Learned estimates of DFT results for real and hypothetical materials (not simulated directly).

We ran ML-r2SCAN+rVV10 with HSE06 band edges on cubic Sc2O3(100) contacted by tetragonal PdHg(111) (remark: this method failed a lab check) and found that its Schottky barrier height for electrons is 2.49 eV.
We ran ML-r2SCAN+rVV10 with HSE06 band edges on hexagonal CuScO2(10-10) contacted by tetragonal CuAl2(110) (remark: this method failed a lab check) and found that its Schottky barrier height for electrons is 1.42 eV.
We ran ML-r2SCAN+rVV10 with HSE06 band edges on monoclinic Ba2TiO4(10-1) contacted by B2 TbZn(110) (remark: this method failed a lab check; 4f levels left out) and found that its Schottky barrier height for electrons is 1.21 eV.
When Cmcm Hf3AlN(001) on I-42m Cu2ZnGeS4(110) is calculated with ML-r2SCAN+rVV10 with HSE06 band edges (remark: this method failed a lab check), the Schottky barrier height for electrons is 0.60 eV.
We ran ML-r2SCAN+rVV10 with HSE06 band edges on Pm-3m LuPd(110) on I41/amd TiO2(112) (remark: this method failed a lab check) and found that its Schottky barrier height for electrons is 0.16 eV.
We ran ML-r2SCAN+rVV10 with HSE06 band edges on I4/mmm In(101) on Ia-3 Lu2O3(110) (remark: this method failed a lab check) and found that its Schottky barrier height for electrons is 1.90 eV.
When ferroelectric orthorhombic HfO2(100) contacted by hcp Er(10-10) is calculated with ML-r2SCAN+rVV10 with HSE06 band edges (remark: this method failed a lab check; 4f levels left out), the Schottky barrier height for electrons is 1.24 eV.
When cubic SrF2(111) contacted by anti-ThCr2Si2-type La2BiO2(101) is calculated with ML-r2SCAN+rVV10 with HSE06 band edges (remark: this method failed a lab check), the Schottky barrier height for electrons is 1.86 eV.